Estimated by a model fitted to DFT

When Fm-3m Pt(110) on Pm-3m ScPd3(111) is calculated with ML-estimated r2SCAN+rVV10, the ideal work of separation is 3.81 J m⁻². We ran ML-estimated r2SCAN+rVV10 on the BaPd(010) [Cmcm]/Cd(10-10) [P63/mmc] interface and found that its ideal work of separation is 1.24 J m⁻².